{"compound": "Zn3Ca2SrGe6O18", "space_group": "I4_1/a, #88", "method": "ML-r²SCAN + spin-orbit coupling", "SOC-corrected r2SCAN band gap [eV]": 3.4}
{"compound": "AlIn3Ca6", "space_group": "P2_1/m, #11", "method": "ML-r2SCAN", "Debye temperature TD [K]": 259}